Properties predicted by machine learning for possibly hypothetical materials (not first-principles results)

* C16H28MnN10O10 (P-1): ML-r²SCAN+rVV10 shifted to the HSE06 gap static refractive index n(0) 1.65
* Fe2Mn4S2NO3 (F-43m): ML-r2SCAN atomic volume 14.3 Å^3/atom